Output of a DFT surrogate for materials that may not exist (not calculations):

When CaBiCuSe3 in P21/m is calculated with ML-r²SCAN+rVV10, the electron effective mass is 0.38 m_e.

When MnGa2B (001) in Pmmn is calculated with ML-r²SCAN, the work function is 4.39 eV.